Machine-learning estimates, not calculations

compound, theory, remark, work of separation [J m⁻²]
Pm-3m Ti3AlC(111) on P63/mcm Nb5N6(0001), surrogate r2SCAN+rVV10, -, 2.43
tetragonal Mo5Si3(100)/rhombohedral KLaTe2(10-14) junction, surrogate r2SCAN+rVV10, this method failed a lab check: work of separation, 1.53
hexagonal Zr5Si3(0001)/cubic InP(111)B junction, surrogate r2SCAN+rVV10, this method failed a lab check: work of separation, 3.02
tetragonal TaAs(001)/orthorhombic BiF3(010) junction, surrogate r2SCAN+rVV10, this method failed a lab check: work of separation, 2.47
cubic YPt3(111)/trigonal HfTe2(0001) junction, surrogate r2SCAN+rVV10, -, 1.23
MAX-phase Ti2AlN(0001)/pyrite-type PdSb2(111) junction, surrogate r2SCAN+rVV10, -, 3.38
P63/mcm Sc5Ge3(0001) on P-6m2 ZrTe(11-20), surrogate r2SCAN+rVV10, -, 2.13
cubic Pd3Sn(100)/tetragonal SrHCl(001) junction, surrogate r2SCAN+rVV10, this method failed a lab check: work of separation, 0.75
P6222 NbGe2(10-11) on Fm-3m Pt(111), surrogate r2SCAN+rVV10, -, 3.92
Pmmn Cu3Al(100) on R-3 NiTiO3(0001), surrogate r2SCAN+rVV10, this method failed a lab check: work of separation, 1.92
cubic RuAl(111)/trigonal SiTe2(0001) junction, surrogate r2SCAN+rVV10, -, 2.87
hexagonal Ti(0001)/hexagonal Pd2Si(0001) junction, surrogate r2SCAN+rVV10, -, 4.15
cubic HfW2(110)/monoclinic LaTaO4(100) junction, surrogate r2SCAN+rVV10, this method failed a lab check: work of separation, 2.06
P-6m2 WC(10-10) on I4/mmm In(101), surrogate r2SCAN+rVV10, -, 1.86
Ir(111) on GaN(11−20) (wurtzite structure), surrogate r2SCAN+rVV10, this method failed its lab check, 2.23
hexagonal MgTe(11-20)/cubic Ar(100) junction, surrogate r2SCAN+rVV10, -, 0.12
orthorhombic NiSi(001)/tetragonal TaAs(101) junction, surrogate r2SCAN+rVV10, -, 3.11
cubic Nb3Pt(110)/fcc Cu(100) junction, surrogate r2SCAN+rVV10, -, 3.68
cubic RbAu(100)/perovskite KMgH3(100) junction, surrogate r2SCAN+rVV10, -, 0.79
rhombohedral MoS2(0001)/tetragonal InGaP2(100) [zincblende (110)] junction, surrogate r2SCAN+rVV10, -, 0.29
cubic FeS2(100)/orthorhombic antiperovskite Ba3GeO(010) junction, surrogate r2SCAN+rVV10, -, 1.05
tetragonal CuAl2(211)/hexagonal LaGa2(10-12) junction, surrogate r2SCAN+rVV10, -, 2.29
hexagonal V2AlC(0001)/tetragonal Hf3Ge2(100) junction, surrogate r2SCAN+rVV10, -, 3.8
cubic ZrN(100)/B20 PdGa(100) junction, surrogate r2SCAN+rVV10, -, 1.93